Machine-learning estimates for possibly hypothetical materials

Formula & Theory & Remark & θc [degrees] \\
\hline
film of Ga(010) on Mo-ended MoC(0001) (tungsten carbide structure) & ML-r2SCAN+rVV10 & this method failed a lab check & 0 \\